ML-r2SCAN+rVV10 gives the (0001) surface of ScSiTe3 in P-31m (from the bulk band edges) an ionization energy of 5.63 eV.

ML-HSE predicts that the (001) surface of arsenopyrite-type RuSbS (from the bulk band edges) has an ionization energy of 5.19 eV.

ML-HSE predicts that the (231) surface of Cs3Sr3Ge2As3O13 in P-1 (from the bulk band edges) has an ionization energy of 5.49 eV.

ML-r2SCAN+U gives the (100) surface of Mn4Sb6O13 in I-43m (from the bulk band edges) an ionization energy of 5.38 eV.

ML-r2SCAN+rVV10 gives the (10-14) surface of Fr4ZnP2 in R-3m (from the bulk band edges) an ionization energy of 2.15 eV.

ML-r²SCAN gives the (20-5) surface of Cs3KSn4As4 in C2 (from the bulk band edges) an ionization energy of 3.14 eV.

ML-r2SCAN+rVV10 predicts that the (100) surface of Cs3NbSe4 in P21/c (from the bulk band edges) has an ionization energy of 4.40 eV.

ML-HSE predicts that the (10-12) surface of Mg2ZnO3 in P-3m1 (from the bulk band edges) has an ionization energy of 6.05 eV.

ML-r²SCAN gives the (10-10) surface of NaScGaZr2N5 in R3m (from the bulk band edges) an ionization energy of 3.99 eV.

ML-r²SCAN gives the (001) surface of MgP2 in P21/c (from the bulk band edges) an ionization energy of 4.78 eV.

ML-r2SCAN+rVV10 predicts that the (010) surface of KCuUSe3 in Cmcm (from the bulk band edges) has an ionization energy of 2.72 eV.

ML-HSE gives the (010) surface of Sr2Al6O11 in Pnnm (from the bulk band edges) an ionization energy of 6.59 eV.

ML-r²SCAN gives the (010) surface of RbLiTiO3 in C2/c (from the bulk band edges) an ionization energy of 4.09 eV.

ML-r2SCAN+rVV10 gives the (010) surface of Ba4GeSiSe8 in Pmc21 (from the bulk band edges) an ionization energy of 4.73 eV.

ML-r²SCAN predicts that the (101) surface of C5H3N3OS in C2/c (from the bulk band edges) has an ionization energy of 6.11 eV.

ML-HSE predicts that the (100) surface of nickel niobate (NiNb2O6) in C2/m (from the bulk band edges) has an ionization energy of 7.99 eV.

ML-r2SCAN+U predicts that the (110) surface of Na4CoO4 in P-1 (from the bulk band edges) has an ionization energy of 4.18 eV.

ML-HSE predicts that the (111) surface of CsK3Mg2Sn2 in Pm (from the bulk band edges) has an ionization energy of 2.40 eV.

ML-HSE predicts that the (1-12) surface of NiPbF4 in P-1 (from the bulk band edges) has an ionization energy of 7.92 eV.

ML-r²SCAN predicts that the (041) surface of Ba4AlNbO8 in Cmmm (from the bulk band edges) has an ionization energy of 3.67 eV.

ML-HSE predicts that the (110) surface of lead manganese tungstate (Pb2MnWO6) in Fm-3m (from the bulk band edges) has an ionization energy of 5.91 eV.

ML-HSE gives the (10-10) surface of rubidium antimonide (Rb3Sb) in P63/mmc (from the bulk band edges) an ionization energy of 2.23 eV.

ML-HSE predicts that the (011) surface of C18H14BrNO2 in P1 (from the bulk band edges) has an ionization energy of 5.98 eV.

ML-HSE gives the (010) surface of Rb4NaLiAl2O6 in P-1 (from the bulk band edges) an ionization energy of 3.44 eV.